formula, symmetry, system, functional, remark, result
Ca(CO2)2, I41/amd, -, ML-r²SCAN, -, hole mass 4.6 m_e
PbHgP₁₄, Pnma, O atom occupying a P lattice site (O_P), ML-r2SCAN with HSE06 band edges, further charges may be stable, transition level above valence band (0/-1) 1.35 eV
Ti₀.₄Zr₀.₃₁Si₀.₂₉O₂ glass, -, -, ML-r²SCAN, a learned potential made the glass, static dielectric constant 15.8
"Cd(0001) (P6₃/mmc) contact on Ba₂OTe(001) (P4/nmm), lattice match 2", -, -, ML-r2SCAN+rVV10 with HSE06 band edges, this method failed a lab check, electron barrier 0.76 eV
Na-doped Ta at 600 K, -, -, ML-r²SCAN, -, free energy of segregation to grain boundaries -1.02 eV
calcium orthostannate, I4/mmm, 300 K, ML-r²SCAN, -, isotopically pure lattice thermal conductivity 3.3 W/(m K)
Nb4Ni4Mo4IrRh3, Cmmm, -, ML-r²SCAN, -, plasma frequency 4.21 eV
Pb₃La/a-HfO₂, -, -, ML-r²SCAN, a learned potential made the glass; this method failed a lab check, effective work function 3.47 eV
CaGe2F6, C2/m, -, ML-r2SCAN+rVV10, -, hole mass 2.59 m_e
Na₂Se₂O₅, Cm, -, ML-r2SCAN+rVV10, -, formation energy -1.33 eV/atom
"silicon aluminum oxynitride glass (Al/(Si+Al) = 0.12, N/(N+O) = 0.38)", -, -, ML-r²SCAN, a learned potential made the glass, static dielectric constant 6.01
LiSr₂O₂Cl, R-3m, 300 K, ML-r²SCAN, -, isotopically pure lattice thermal conductivity 4.2 W/(m K)